MgHfBi (001) surface (P4/nmm) | ML-DFT-r2SCAN | electron work function 3.77 eV
Ca4RuO6 (P63mc), neutral Ca vacancy, Ca-rich | ML-DFT-r2SCAN | E_f 4.88 eV
TaB2 on β-Ga2O3(001) | ML-r2SCAN with HSE06 band edges (remark: this method failed a lab check) | n-type Schottky barrier 0.27 eV
Al0.9375Ga0.0625As0.5P0.5/Si0.5Ge0.5 on GaAs(001) | ML-HSE06+SOC (remark: this method failed a lab check) | valence-band edge of Al0.9375Ga0.0625As0.5P0.5 above that of Si0.5Ge0.5 -0.93 eV
HfScN2 (10-1) surface (C2/m) | ML-RPBE | S adsorption energy (RPBE) -1.14 eV
amorphous silicon titanium tantalum oxide (Si0.38Ti0.35Ta0.27O2.135) | ML-r2SCAN+rVV10 (remark: a learned potential made the glass) | ρ 4.29 g/cc
Li3ZrGaIrPd (0001) surface (R-3m) | ML-DFT-r2SCAN | electron work function 2.74 eV
β-(AlxGa1−x)2O3 (x = 0.75)/β-Al1.25In0.5Ga0.25O3 heterojunction, pseudomorphic on β-Ga2O3(010) | an ML model of a dielectric-dependent hybrid+SOC (remark: this method failed a lab check) | conduction-band edge of β-Al1.25In0.5Ga0.25O3 above that of β-Al1.5Ga0.5O3 -1.08 eV
Hg0.25Zn0.25Mg0.5Se/In0.25Al0.75As on In0.25Al0.75As(001) | ML-HSE06+SOC (remark: this method failed a lab check) | conduction-band edge of In0.25Al0.75As above that of Hg0.25Zn0.25Mg0.5Se 0.69 eV
Au2RuSi (Fm-3m) | ML-DFT-PBEsol | bulk resistivity at room temperature 21.0 μΩ-cm
Ta2Ti4Nb9Pd3 (P63mc) | ML-DFT-r2SCAN | predicted band gap Eg 0.00 eV
β-In0.25Ga1.75O3/β-Al0.75Ga1.25O3 on β-LuGaO3(−201) | an ML model of a dielectric-dependent hybrid+SOC (remark: this method failed a lab check) | valence-band edge of β-In0.25Ga1.75O3 above that of β-Al0.75Ga1.25O3 0.19 eV
VZr2Si6 (C222) | ML-DFT-r2SCAN | ΔEf -0.55 eV/atom
BaB2Ti3O10 (P21/m) | ML-PBE0 | static εr 22.2
LaScO3/CaZrxTi1−xO3 (x = 0.75) heterojunction, pseudomorphic on Sr0.5Pb0.5ZrO3(001) | an ML model of a dielectric-dependent hybrid+SOC (remark: this method failed a lab check) | valence-band edge of LaScO3 above that of CaZr0.75Ti0.25O3 0.24 eV
amorphous Si-Te-Sb (28 at.% Te and 12 at.% Sb, balance Si) | ML-r2SCAN+rVV10 (remark: a learned potential made the glass) | energy of formation ΔEf 0.12 eV/atom
Pd6Cu2S (311) surface (Fm-3m) | ML-DFT-r2SCAN | electron work function 4.88 eV
amorphous Ti-B-O (cation ratio Ti:B = 85:15) | ML-r2SCAN with HSE06's shift (remark: a learned potential made the glass; this method failed a lab check) | predicted optical band gap (Tauc) 4.01 eV
Sr2IrSi2 (C2/m) | ML-DFT-r2SCAN | ΔEf -0.66 eV/atom
β-Ga2O3/β-Al1.25In0.5Ga0.25O3 on β-In0.25Ga1.75O3(−201) | an ML model of a dielectric-dependent hybrid+SOC (remark: this method failed a lab check) | conduction-band edge of β-Al1.25In0.5Ga0.25O3 above that of β-Ga2O3 0.73 eV
Cr3Si on ZnSe(110) | ML-DFT-r2SCAN | interface energy per unit area 2.19 J/m2
BaSr2WN4 (Pmn21) | ML-DFT-r2SCAN | predicted band gap Eg 2.36 eV
Hg5Mo3W2O20 (R3m), interstitial mercury (Hg_i) diffusion, ion charge: 2, path: the easiest | ML-HSE06 on a learned potential's paths | migration barrier 0.59 eV
Mo3Ge/InAs(100) | ML-DFT-r2SCAN | interface energy per unit area 1.31 J/m2